Ca2Mg4CoPt in Amm2 / ML-r²SCAN / vm 2.73 km/s
hexagonal intermetallic La3AgIn5 in P-62m / ML-r²SCAN / volume-specific absorption cross-section σ_abs/V of a small sphere in H₂O (700–1350 nm) 4.16 μm²/μm³
orthorhombic Sn2BrF3 in C2221 / ML-HSE06 / n 1.96
hexagonal intermetallic Hf5Ir3 in P6122 / ML-r²SCAN / magnetization 0.035 T
monoclinic intermetallic La4Zn3Ir2 in P2/m / ML-r²SCAN / elastic stiffness C44 26.8 GPa
tetragonal intermetallic Cs3SrEu2Bi3 in P-4 / ML-r2SCAN shifted to the HSE06 gap + SOC / long-wavelength Δn 0.046
RbAg2Au3 in P6/mmm / ML-r²SCAN / ε2 at 2 eV excluding the intraband (Drude) term 9.1
hexagonal intermetallic ScSr2 in P6/mmm / ML-r²SCAN / ε2 at 1.25 eV excluding the intraband (Drude) term 19.8
tetragonal erbium rhodium germanide (ErRh2Ge2) in I4/mmm / ML-r²SCAN / RMS Fermi velocity 4.92 ×10⁵ m/s
orthorhombic intermetallic TiTaIr in Pmmn / ML-r²SCAN / reflectance at a wavelength of 633 nm 60.4 %
monoclinic PbBiHfO4Cl in P21/c, 300 K / ML-r²SCAN / median mean free path Λ of thermal energy carriers 11.9 nm
Hg4AuSbS2 in P2/m / ML-r2SCAN+rVV10 / avg. Im ε_inter for λ from 800 to 2500 nm 9.9
monoclinic BaZrSi2O7 in C2 / ML-r²SCAN / r2SCAN Eg w/o SOC 5.06 eV
CuPd(110)/Si-terminated W5Si3(110) interface / ML-r2SCAN+rVV10 (remark: this method failed a lab check) / contact angle θ 41 °
trigonal Li2EuGeO4 in P3121 / ML-r²SCAN / predicted dE_g^dir/d ln V -0.13 eV
monoclinic barium magnesium tantalum oxide (BaMgTa2O7) in P21/c / ML-r²SCAN / hole Fröhlich coupling constant 6.5